# Machine-learning estimates for possibly hypothetical materials (not first-principles results)

At the ML-r2SCAN level, an amorphous SiO2–HfO2 dielectric stack incorporating a layer of In–Pa–O with cation fractions of 50% In and 50% Pa (remark: a learned potential made the glass; this method failed a lab check; the HfO2 is largely crystalline) shows a threshold voltage shift of -0.138 V.
According to ML-r2SCAN, amorphous SiO2/HfO2 with a dipole layer of Ho oxide (10.9×10¹⁴ cations/cm²) (remark: a learned potential made the glass; this method failed a lab check; the HfO2 is largely crystalline) has a threshold voltage shift of -0.340 V.
At the ML-r2SCAN level, an amorphous SiO2–HfO2 dielectric stack incorporating a layer of Ca–Gd–O with cation fractions of 75% Ca and 25% Gd (remark: a learned potential made the glass; this method failed a lab check; the HfO2 is largely crystalline) shows a threshold voltage shift of -0.781 V.
At the ML-r2SCAN level, amorphous SiO2/HfO2 with a mixed-oxide dipole layer (50% Lu, 50% Nb, 3.6×10¹⁴ cations/cm²) (remark: a learned potential made the glass; this method failed a lab check; the HfO2 is largely crystalline) shows a threshold voltage shift of -0.066 V.